Surrogate-model predictions

the Pt$_{2}$B(10$\bar{1}$0) (P6$_{3}$/mmc)/CrO$_{2}$(101) (P4$_{2}$/mnm) interface was studied in surrogate r2SCAN+rVV10, where its interface separation energy equals 2.28 J/m2.

I4/m Nb5Se4(100) on Ia-3 In2O3(100) was studied in surrogate r2SCAN+rVV10 (remark: this method failed a lab check: work of separation), where its interface separation energy equals 1.36 J/m2.

the Ta$_{2}$N(11$\bar{2}$$\bar{1}$) (P$\bar{3}$1m)/Lu(0001) (P6$_{3}$/mmc) interface was studied in surrogate r2SCAN+rVV10, where its interface separation energy equals 3.52 J/m2.

Within surrogate r2SCAN+rVV10, the IrO$_{2}$(100) (P4$_{2}$/mnm)/Rb$_{2}$S(110) (Fm$\bar{3}$m) interface (remark: this method failed a lab check: work of separation) is found to have an interface separation energy of 1.26 J/m2.

Within surrogate r2SCAN+rVV10, the Mg$_{3}$Nb$_{6}$O$_{11}$(11$\bar{2}$0) (P$\bar{3}$m1)/CuI(110) (F$\bar{4}$3m) interface is found to have an interface separation energy of 0.75 J/m2.

the ZrCl$_{2}$(0001) (R3m)/GaSe(0001) (P$\bar{6}$m2) interface was studied in surrogate r2SCAN+rVV10, where its interface separation energy equals 0.24 J/m2.

Within surrogate r2SCAN+rVV10, the Na$_{2}$HgO$_{2}$(001) (I4/mmm)/Y$_{2}$Ge$_{2}$O$_{7}$(001) (P4$_{3}$2$_{1}$2) interface is found to have an interface separation energy of 0.88 J/m2.

Within surrogate r2SCAN+rVV10, the Ag(100) (Fm$\bar{3}$m)/FePd(101) (P4/mmm) interface is found to have an interface separation energy of 2.63 J/m2.

Within surrogate r2SCAN+rVV10, the NbN(10$\bar{1}$1) (P$\bar{6}$m2)/Al(110) (Fm$\bar{3}$m) interface is found to have an interface separation energy of 3.05 J/m2.

Within surrogate r2SCAN+rVV10, the MgBe$_{2}$N$_{2}$(0001) (P$\bar{3}$m1)/InAs(110) (F$\bar{4}$3m) interface is found to have an interface separation energy of 0.36 J/m2.

the Ca$_{2}$SnO$_{4}$(010) (Pbam)/GaN(111)A (F$\bar{4}$3m) interface was studied in surrogate r2SCAN+rVV10, where its interface separation energy equals 2.75 J/m2.

the HfW$_{2}$(100) (Fd$\bar{3}$m)/ZnAl$_{2}$Se$_{4}$(100) (I$\bar{4}$) interface was studied in surrogate r2SCAN+rVV10 (remark: this method failed a lab check: work of separation), where its interface separation energy equals 2.71 J/m2.

Within surrogate r2SCAN+rVV10, Fm-3m Ir(100) on P42/mnm RuO2(110) is found to have an interface separation energy of 2.75 J/m2.

MgB$_{2}$(10$\bar{1}$1) (aluminium diboride structure) covered by Pt(001) was studied in surrogate r2SCAN+rVV10 (remark: this method has passed no lab check, and failed one on pairs that react), where its work of interfacial separation per unit area equals 4.19 J/m2.

Within surrogate r2SCAN+rVV10, Pbam Y4C5(100) on I-42d MgGeP2(100) (remark: this method failed a lab check: work of separation) is found to have an interface separation energy of 1.39 J/m2.

Within surrogate r2SCAN+rVV10, Cmcm ScGe(001) on Fm-3m Co2MnGa(100) is found to have an interface separation energy of 3.38 J/m2.

Within surrogate r2SCAN+rVV10, P63/mmc LaSeF(10-14) on Pm-3m BaSnO3(100) is found to have an interface separation energy of 1.31 J/m2.

Within surrogate r2SCAN+rVV10, the TiSb$_{2}$(110) (I4/mcm)/Pd$_{2}$Ge(10$\bar{1}$0) (P$\bar{6}$2m) interface is found to have an interface separation energy of 2.38 J/m2.

Within surrogate r2SCAN+rVV10, Pm-3m TiRu(110) on I-42d CuAlS2(110) (remark: this method failed a lab check: work of separation) is found to have an interface separation energy of 2.28 J/m2.

the Ni$_{5}$Ge$_{3}$(100) (C2)/YNiSb(110) (F$\bar{4}$3m) interface was studied in surrogate r2SCAN+rVV10 (remark: this method failed a lab check: work of separation), where its interface separation energy equals 2.6 J/m2.

Within surrogate r2SCAN+rVV10, Ru(0001) on N-ended Ti3AlN(001) (antiperovskite structure) (remark: this method has passed no lab check, and failed one on pairs that react) is found to have a work of interfacial separation per unit area of 4.51 J/m2.

Within surrogate r2SCAN+rVV10, the NbSe$_{2}$(0001) (P6$_{3}$/mmc)/MnIr(101) (P4/mmm) interface is found to have an interface separation energy of 1.71 J/m2.

Within surrogate r2SCAN+rVV10, CoSi(110) (FeSi structure) covered by Ru(0001) (remark: this method has passed no lab check, and failed one on pairs that react) is found to have a work of interfacial separation per unit area of 4.09 J/m2.

Within surrogate r2SCAN+rVV10, the SrMg(100) (Pm$\bar{3}$m)/PrScO$_{3}$(100) (Pnma) interface (remark: this method failed a lab check: work of separation) is found to have an interface separation energy of 1.18 J/m2.

P63/mmc Ta2GaC(0001) on Pmmn Cu3Al(021) was studied in surrogate r2SCAN+rVV10, where its interface separation energy equals 4.17 J/m2.

the NbGe$_{2}$(10$\bar{1}$0) (P6$_{2}$22)/Ni$_{3}$B(010) (Pnma) interface was studied in surrogate r2SCAN+rVV10, where its interface separation energy equals 4.03 J/m2.

Within surrogate r2SCAN+rVV10, the Ru$_{7}$B$_{3}$(0001) (P6$_{3}$mc)/W(111) (Im$\bar{3}$m) interface is found to have an interface separation energy of 5.71 J/m2.

the BaBiO$_{3}$(10$\bar{1}$) (C2/m)/InGaAs$_{2}$(100) (P$\bar{4}$m2) [zincblende (110)] interface was studied in surrogate r2SCAN+rVV10, where its interface separation energy equals 1.7 J/m2.

Pnma MoGe2(101) on Fm-3m Ni(100) was studied in surrogate r2SCAN+rVV10, where its interface separation energy equals 3.9 J/m2.

the Li$_{2}$Se(110) (Fm$\bar{3}$m)/HfO$_{2}$(001) (P4$_{2}$/nmc) interface was studied in surrogate r2SCAN+rVV10, where its interface separation energy equals 0.78 J/m2.

the Ir(110) (Fm$\bar{3}$m)/NbTe$_{4}$(100) (P4/mcc) interface was studied in surrogate r2SCAN+rVV10, where its interface separation energy equals 2.13 J/m2.

F-43m CdTe(100) on Pnma AlO2H(100) was studied in surrogate r2SCAN+rVV10, where its interface separation energy equals 0.29 J/m2.